A fitted model's guesses for materials that may not exist.

With ML-r2SCAN+U and HSE06, we obtain for CuNi3O4 in No. 12 a static permittivity of 12.5.
With ML-r2SCAN+rVV10, we obtain for BiBr6CsHg in No. 149 a mean electron mass of 1.00 electron masses.
Calculations on amorphous Ta69Hf24Zr7 oxide with ML-r2SCAN with HSE06's shift (remark: a learned potential made the glass; this method failed a lab check) yield an estimated Tauc gap of 4.74 eV.
Calculations on a neutral nitrogen vacancy in N2SeSiSr6 in No. 31 (under nitrogen-rich conditions) with ML-DFT (r2SCAN) yield a defect formation energy of 1.95 eV.
With ML-DFT (r2SCAN), we obtain for Ga2TaO3 in Cmmm an energy of formation of -1.91 eV per atom.
With ML-hybrid DFT (HSE06), we obtain for glassy germanium-antimony-tellurium-sulfur (14 at.% Ge, 4 at.% Sb, 77 at.% Te and 5 at.% S) (remark: a learned potential made the glass) an estimated gap without tail states of 1.27 eV.
Calculations on Ag2Ga6MgNbRh2 in No. 156 with ML-DFT (r2SCAN) yield an energy of formation of -0.32 eV per atom.
Calculations on OY2 in No. 15 with ML-DFT (r2SCAN) yield a resistivity at 300 K of 90 μΩ cm.
With ML-hybrid DFT (HSE06), we obtain for a (001) slab of GeIrO4 in No. 88 (from the bulk band edges) an ionization potential of 7.60 eV.
Calculations on Th3As4 in R-3m with ML-GW (G₀W₀@HSE06) yield an estimated band gap of 0.53 eV.
With ML-r2SCAN+rVV10, we obtain for SrSe(100) (Fm-3m)/Ti2AlN(0001) (P63/mmc) (remark: this method failed a lab check) a work of separation of 1.52 J/m².
Calculations on glassy Sn-Ga-Si-O (cation ratio Sn:Ga:Si = 55:28:17) with ML-r2SCAN+rVV10 (remark: a learned potential made the glass) yield a formation energy of -1.99 eV/atom.
With ML-r2SCAN+rVV10, we obtain for W(110) (Im-3m)/Ni3Ge(111) (Pm-3m) (remark: this method failed a lab check) a work of separation of 5.08 J/m².
With ML-DFT (r2SCAN), we obtain for the (031) surface of Hf2AlFe4B8Ir2 in Pnma a surface energy of 2.38 J/m².
With ML-r2SCAN with hybrid band edges, we obtain for amorphous Tm0.9Ga0.1O1.5 on monolayer MoS2 (remark: a learned potential made the glass; this method failed a lab check; 4f levels left out) an electron barrier of 3.11 eV.
Calculations on Sr3Lu2S3O3 in Cmm2 with ML-hybrid DFT (HSE06) yield an estimated band gap of 3.71 eV.